# Estimates from a network trained on simulations (not first-principles results)

ML-HSE06 with spin–orbit coupling gives In₀.₉₃₇₅Ga₀.₀₆₂₅As₀.₅₆₂₅P₀.₄₃₇₅/AlAs₁₋ₓSbₓ (x = 0.875) on a (110) GaSb substrate (remark: this method failed a lab check) a valence-band edge of the first layer above that of the second layer of -0.24 eV.
ML-r2SCAN+U gives SrW2O6 (Pbcn) a modulus of rigidity of 44.4 GPa.
ML-r2SCAN+rVV10 gives C₁₁H₆AuNO₄ (P-1) a conduction-band effective mass of 4.4 m_0.
ML-r2SCAN with HSE06 band edges predicts that the Al_Mg defect in ordered Mg₀.₂₅Cd₀.₇₅O (P-43m) (remark: further charges may be stable) has a (+1/0) charge transition level above the VBM of 1.82 eV.
ML-HSE06 with spin–orbit coupling gives Si₁₋ₓGeₓ (x = 0.5)/Zn₀.₅₆₂₅Cd₀.₄₃₇₅S₀.₆₈₇₅Se₀.₃₁₂₅ on a (001) Si₀.₇₅Ge₀.₂₅ substrate (remark: this method failed a lab check) a valence-band edge of the first layer above that of the second layer of 1.32 eV.
ML-r2SCAN+rVV10 gives Ba₄Cd₃Fe₃Sn₂Te₄O₈ (P1) a formation energy of -1.65 eV atom⁻¹.
ML-DFT (r2SCAN) predicts that Mg₃CuAg₂In₃ (P-62m) has a formation energy of -0.12 eV atom⁻¹.
ML-DFT (r2SCAN) gives La3O4At (P4/mmm) a conduction-band effective mass of 0.70 m_0.
ML-r2SCAN with HSE06 band edges gives Sn on As's site in Sr2Zn2As3 (C2/m) (remark: further charges may be stable) a (+1/0) charge transition level above the VBM of 0.08 eV.
ML-DFT (r2SCAN) predicts that La₆P₄O₁₀·4H₂O (P-1) has a static k value of 13.0.
ML-DFT (r2SCAN) predicts that ThIr₂Si₂ (P4/nmm) has a modulus of rigidity of 86 GPa.
ML-DFT (r2SCAN) predicts that Al₂Si₂O₇ (P4₃2₁2) has a modulus of rigidity of 94 GPa.
ML-hybrid DFT (HSE06) predicts that NaKGa2O4 (P-3m1) has a predicted bandgap of 4.66 eV.
ML-r2SCAN+rVV10 gives A15 Nb₃Au(110) grown on rhombohedral BiI₃(01-12) (remark: this method failed a lab check) a work of separation of 2.19 J m⁻².
ML-r2SCAN+U gives GdLu3Hf2Mg2O12 (Cc) a predicted bandgap of 4.80 eV.
ML-r2SCAN+rVV10 gives Fm-3m Rh(100) on Fm-3m Li2Se(111) (remark: this method failed a lab check) a work of separation of 1.17 J m⁻².